Estimated by a model fitted to DFT

formula; space group; case; theory; result
silicon; -; nearest-neighbor N_Si–Be_i pair; estimated DFT-HSE06; binding energy (positive if they attract) (N_Si(-1) + Be_i(0) → N_Si–Be_i(-1)) 1.66 eV
monoclinic zirconium oxide; P21/c; nearest-neighbor Ta_Zr–Ti_Zr pair; ML-DFT-HSE06; binding energy (positive if they attract) (Ta_Zr(+1) + Ti_Zr(-1) → Ta_Zr–Ti_Zr(0)) 0.28 eV